Task: estimate the ML-r²SCAN+rVV10 with HSE06 band edges result for the Rh (110)/SnS2 monolayer contact (remark: this method failed a lab check).
Answer: Schottky barrier to the conduction band 0.61 eV